Surrogate-model predictions

According to ML-estimated HSE06, Y replacing a Hf atom next to a N atom at an interstitial site in monoclinic HfO2 in P21/c (remark: shallow levels aren't counted) has a ε(+2/+1) referenced to the valence band edge of 1.24 eV.

At the ML-HSE06 level, the Ag_C-Fe_i pair in 4H-SiC (remark: shallow levels aren't counted) shows a E(+2/+1) − E_VBM of 0.36 eV.

At the ML-HSE06 level, B on N's site next to Br on N's site in bulk hexagonal BN (remark: shallow levels aren't counted) shows a ε(0/-1) referenced to the valence band edge of 4.8 eV.

At the ML-HSE06 level, a nearest-neighbor pair of N replacing an O atom and As on the Zr site in HfZrO4 in Pc (an ordered alloy) (remark: shallow levels aren't counted) shows a thermodynamic +6/+4 level above the valence band of 0.95 eV.

According to ML-estimated HSE06, the 1NN complex of the Fe_Al substitutional defect with one Se atom in place of a host N atom in wurtzite AlN (remark: shallow levels aren't counted) has a +2/+1 ionization level above the VBM of 0.15 eV.

At the ML-HSE06 level, a complex of K on the Al sublattice and H at an interstitial site at nearest-neighbour separation in corundum (Al2O3) (remark: shallow levels aren't counted) shows a 0/-1 level relative to the VBM of 1.53 eV.

At the ML-estimated HSE06 level, a complex of Hf at a site normally held by Ga and substitutional Sn on the Ga site at nearest-neighbour separation in wurtzite GaN (remark: shallow levels aren't counted) shows a +1/0 level, VBM-referenced of 3.17 eV.